Surrogate-model predictions

Crystal & Space group & System & Functional & Remark & Result \\
\hline
zinc-blende gallium arsenide & F-43m, #216 & Sb_Ga–Si_Ga pair & estimated HSE06 hybrid DFT & - & binding energy (positive if they attract) (Sb_Ga(+2) + Si_Ga(+1) → Sb_Ga–Si_Ga(+3)) -0.56 eV \\
beta-gallium oxide & - & Mo_Ga–Se_O pair & ML-estimated HSE06 hybrid DFT & - & binding energy (positive if they attract) (Mo_Ga(+2) + Se_O(0) → Mo_Ga–Se_O(+2)) 0.02 eV \\
Si2N2O & Cmc21 & Cu on Si's site next to N on O's site & ML-estimated HSE06 hybrid DFT & - & binding energy (positive if they attract) (Cu_Si(-1) + N_O(0) → Cu_Si–N_O(-1)) 1.3 eV \\
β-silicon nitride & P63/m, #176 & aluminum-for-silicon substitution paired with vanadium at an interstitial site & surrogate HSE06 hybrid DFT & - & binding energy (positive if they attract) (Al_Si(-1) + vanadium_i(0) → Al_Si–vanadium_i(-1)) 0.21 eV \\
zinc-blende cadmium telluride & F-43m, #216 & N_Te–P_Te pair & surrogate HSE06 hybrid DFT & - & binding energy (positive if they attract) (Fermi level at the conduction band's bottom) -0.18 eV \\
gallium phosphide (GaP) & F-43m, #216 & phosphorus-vacancy-assisted migration of phosphorus-site arsenic, zinc-blende, -1 charge state & ML-estimated r2SCAN meta-GGA & - & migration barrier 2.75 eV \\
2H-MoS2 & P63/mmc & Ga on Mo's site next to interstitial Fe & ML-estimated HSE06 hybrid DFT & - & binding energy (positive if they attract) (Ga_Mo(-2) + Fe_i(+1) → Ga_Mo–Fe_i(-1)) 2.1 eV \\
tetragonal strontium titanate & - & Mo_Ti–Sc_Ti pair & estimated HSE06 hybrid DFT & shallow levels aren't counted & transition level above valence band (0/-1) 3.15 eV \\